Approximate values from a learned model for possibly hypothetical materials (not first-principles results)

amorphous Al66Si19B15 oxide; ML-r²SCAN+rVV10 (remark: a learned potential made the glass); formation energy: -3.04 eV/atom